Surrogate-model predictions

At the estimated HSE06 level, Sn on Ga's site next to interstitial Li in wurtzite GaN (P63mc) shows a binding energy for Sn<sub>Ga</sub> (q = +1) + Li<sub>i</sub> (q = +1) -> (Sn<sub>Ga</sub>–Li<sub>i</sub>) (q = +2) (> 0 is attractive) of -0.45 eV.
According to ML-predicted HSE06, a nearest-neighbor P<sub>O</sub>–Te<sub>O</sub> pair in rutile SnO<sub>2</sub> has a binding energy for P<sub>O</sub> (q = 0) + Te<sub>O</sub> (q = 0) -> (P<sub>O</sub>–Te<sub>O</sub>) (q = 0) (> 0 is attractive) of 0.68 eV.
According to ML-HSE06, a nearest-neighbor Ag<sub>Al</sub>–Zr<sub>Al</sub> pair in α-Al<sub>2</sub>O<sub>3</sub> (remark: shallow levels aren't counted) has an ε(3−/2−) − E<sub>v</sub> of 7.98 eV.
According to ML-HSE06, C on O's site next to interstitial Ni in beta-Ga2O3 (C2/m) has a binding energy for C<sub>O</sub> (q = -2) + Ni<sub>i</sub> (q = 0) -> (C<sub>O</sub>–Ni<sub>i</sub>) (q = -2) (> 0 is attractive) of 0.96 eV.
According to estimated HSE06, a nearest-neighbor N<sub>O</sub>–V<sub>O</sub> pair in monoclinic HfO<sub>2</sub> (P2<sub>1</sub>/c) has a binding energy for neutral defects (> 0 is attractive) of 2.88 eV.
According to estimated HSE06, Co migration by the interstitial mechanism in ZnS (F-43m) (zinc-blende, charge +1) has a migration barrier of 0.63 eV.
At the ML-HSE06 level, a nearest-neighbor Al<sub>Ce</sub>–Cu<sub>i</sub> pair in ceria (CeO<sub>2</sub>) (remark: shallow levels aren't counted) shows an ε(1+/2+) − E<sub>v</sub> of 0.91 eV.
At the ML-HSE06 level, Mn hopping between interstitial positions in tetragonal SnO (P4/nmm) (charge state +1) shows a migration barrier of 0.63 eV.
At the ML-predicted HSE06 level, V<sub>C</sub>-mediated Sr<sub>C</sub> diffusion in 3C-SiC (F-43m) (charge state 0) shows a migration barrier of 5.35 eV.
At the ML-predicted HSE06 level, a nearest-neighbor Sc<sub>W</sub>–Se<sub>S</sub> pair in 2H-WS<sub>2</sub> shows a binding energy for Sc<sub>W</sub> (q = -2) + Se<sub>S</sub> (q = 0) -> (Sc<sub>W</sub>–Se<sub>S</sub>) (q = -2) (> 0 is attractive) of -0.03 eV.
At the estimated HSE06 level, a nearest-neighbor Sc<sub>Si</sub>–Cu<sub>i</sub> pair in alpha-quartz SiO<sub>2</sub> shows a binding energy for p-type limit, E<sub>F</sub> = E<sub>v</sub> (> 0 is attractive) of 0.97 eV.
At the ML-estimated HSE06 level, a nearest-neighbor As<sub>C</sub>–Na<sub>i</sub> pair in diamond (C) (remark: shallow levels aren't counted) shows an ε(1+/2+) − E<sub>v</sub> of 3.44 eV.